Machine-learning estimates, not calculations

| Crystal | Space group | Case | Functional | Remark | Result |
|---|---|---|---|---|---|
| zinc-blende GaAs | F-43m | P_Ga-Si_As complex | ML-estimated HSE06 | - | binding energy for (P_Ga-Si_As)[+1] from P_Ga[+2] + Si_As[−1] (energy cost of separating the pair) 1.07 eV |
| β-Si3N4 | - | B_Si-Zr_Si complex | ML-predicted HSE06 | shallow levels aren't counted | (0/−1) charge transition level above the VBM 0.91 eV |
| bixbyite Y2O3 | - | Sb_Y-H_i complex | surrogate HSE06 | shallow levels aren't counted | (+3/+1) charge transition level above the VBM 2.65 eV |
| cubic InP | F-43m | As_In-F_i complex | estimated HSE06 | shallow levels aren't counted | (+1/0) charge transition level above the VBM 1.02 eV |
| baddeleyite (ZrO2) | - | aluminum substituting for zirconium neighboring the vanadium interstitial | estimated HSE06 | - | binding energy for (Al_Zr-vanadium_i)[0] from Al_Zr[−1] + vanadium_i[+1] (energy cost of separating the pair) 1.01 eV |
| zinc-blende ZnS | - | Cl_S-Li_Zn complex | surrogate HSE06 | - | binding energy for p-type limit, EF = Ev (energy cost of separating the pair) 0.85 eV |
| zinc-blende ZnTe | - | diffusion of the Sn_Zn-V_Zn complex, net charge 0 | estimated r2SCAN | - | migration barrier 1.5 eV |
| cubic In2O3 | - | Al_In-Fe_i complex | ML-estimated HSE06 | shallow levels aren't counted | (+3/+2) charge transition level above the VBM 0.93 eV |
| diamond-cubic Ge | Fd-3m | Pt_Ge-Te_Ge complex | ML-HSE06 | - | binding energy for neutral defects (energy cost of separating the pair) 1.85 eV |
| ceria (CeO2) | Fm-3m | Ba_Ce-V_Ce complex | surrogate HSE06 | shallow levels aren't counted | (−4/−6) charge transition level above the VBM 2.09 eV |
| 2H-WSe2 | P63/mmc | O on Se's site next to interstitial vanadium (V, which isn't a vacancy) | estimated HSE06 | - | binding energy for neutral defects (energy cost of separating the pair) 0.16 eV |
| rhombohedral perovskite LaAlO3 | - | Ca_Al-Zr_La complex | estimated HSE06 | - | binding energy for (Ca_Al-Zr_La)[−1] from Ca_Al[−1] + Zr_La[0] (energy cost of separating the pair) 0.35 eV |
| cubic Sc2O3 | - | Zr_Sc-Li_i complex | ML-estimated HSE06 | shallow levels aren't counted | (0/−1) charge transition level above the VBM 5.64 eV |
| zinc-blende Si0.5Ge0.5 | F-43m | V_Ge-Na_i complex, ordered alloy | ML-predicted HSE06 | - | binding energy for (V_Ge-Na_i)[−1] from V_Ge[−2] + Na_i[+1] (energy cost of separating the pair) 1.49 eV |
| rutile (TiO2) | - | F_O-Sn_Ti complex | ML-estimated HSE06 | shallow levels aren't counted | (+1/0) charge transition level above the VBM 3.04 eV |
| 4H-SiC | - | diffusion of the Zn_Si-V_Si complex, singly negative | ML-predicted HSE06 | - | migration barrier 3.99 eV |
| 2H-MoS2 | - | Sn_Mo-F_i complex | ML-estimated HSE06 | - | binding energy for p-type limit, EF = Ev (energy cost of separating the pair) 0.2 eV |
| 2H-WS2 | P63/mmc | Li on W's site next to a vacancy of W | surrogate HSE06 | shallow levels aren't counted | (−2/−3) charge transition level above the VBM 1.25 eV |
| wurtzite GaN | - | Al_Ga-Cl_N complex | ML-HSE06 | - | binding energy for neutral defects (energy cost of separating the pair) 0.15 eV |
| alpha-Al2O3 | R-3c | Li_Al-Ti_Al complex | estimated HSE06 | - | binding energy for (Li_Al-Ti_Al)[−2] from Li_Al[−2] + Ti_Al[0] (energy cost of separating the pair) 0.21 eV |
| β-Ga2O3 | - | interstitial vanadium diffusion, net charge +4 | ML-predicted r2SCAN | - | migration barrier 0.95 eV |
| quartz (SiO2) | P3221 | Ga_Si-Sr_Si complex | ML-predicted HSE06 | shallow levels aren't counted | (+1/0) charge transition level above the VBM 1.25 eV |
| monoclinic HfO2 | P21/c | Nb_Hf-Ti_Hf complex | ML-predicted HSE06 | shallow levels aren't counted | (0/−1) charge transition level above the VBM 4 eV |
| wurtzite ZnO | P63mc | Lu_Zn-S_O complex | estimated HSE06 | - | binding energy for p-type limit, EF = Ev (energy cost of separating the pair) -0.38 eV |